Estimated by a model fitted to DFT

crystal  system  theory  remark  energy of the +1/0 transition below the conduction band bottom [eV]
wurtzite GaN  Cu_i-F_i complex  estimated HSE06  shallow levels aren't counted  2.26